Machine-learning estimates for known or invented materials (not simulated directly).

formula; theory; remark; formation energy E_f [eV per atom]
amorphous GeTeSe (atomic ratio Ge:Te:Se = 16:80:4); ML-r2SCAN+rVV10; a learned potential made the glass; 0.08